Learned estimates of DFT results for known or invented materials (not calculations)

ML-HSE06 + spin-orbit coupling run on GaP0.25As0.75–AlSb0.25As0.75 heterointerface on GaAs(001) (remark: this method failed a lab check) finished: VBO (GaAs0.75P0.25 relative to AlAs0.75Sb0.25) = 0.0 eV
ML-r2SCAN run on Ga2 Ge2 Ni1 Ru1 [P-4m2] finished: shear modulus of elasticity = 45 GPa